Approximate values from a learned model for known or invented materials:

| formula | symmetry | functional | estimated band gap [eV] |
|---|---|---|---|
| cubic Ti3InC | Pm-3m | ML-r2SCAN | 0.0 |
| triclinic AlW2O6 | P-1 | ML-r2SCAN | 0.3 |